Estimated by a model fitted to DFT

Q: What does ML-estimated r2SCAN+rVV10 give for Cmmm Ta5B6(010) on a Cmce Ga(001) substrate?
A: The work of separation (WoS) is 2.67 J/m2.